Approximate values from a learned model for possibly hypothetical materials (not first-principles results).

We ran an ML model of a dielectric-dependent hybrid + SOC on the Pb₀.₅Ba₀.₅ZrO₃/BaSnO₃ heterojunction, (001) orientation, at the in-plane lattice constant of Ca₀.₅Pb₀.₅HfO₃ (remark: this method failed a lab check) and found that its conduction band discontinuity ΔE_c (positive if higher in BaSnO₃) is -1.92 eV.